# Predictions of a model fitted to DFT for known or invented materials (not first-principles results)

## Ca<sub>5</sub>Au<sub>2</sub>/4H-SiC(0001)
ML-r2SCAN with HSE06 band edges results
remark: this method failed a lab check
electron barrier height: 1.17 eV

## K<sub>2</sub>Li<sub>4</sub>BiSb (Pmm2), (001) surface plane, from the bulk band edges
ML-hybrid DFT (HSE06) results
IP: 1.86 eV